non-crystalline La0.57Al0.23Si0.2O1.6
functional: ML-r2SCAN
remark: a learned potential made the glass
predicted band gap (tail states included): 4.28 eV

Pd3AgB (C2/m)
functional: ML-r2SCAN
E_f: -0.19 eV/atom

barytocalcite BaCa(CO3)2 (10-1)
functional: ML-r2SCAN
surface energy σ: 0.49 J/m^2

LaScO3/LaAl0.75Lu0.25O3 heterojunction, strained to CaTiO3 (001)
functional: an ML model of a dielectric-dependent hybrid+SOC
remark: this method failed a lab check
valence band offset (LaScO3 relative to LaAl0.75Lu0.25O3): -0.13 eV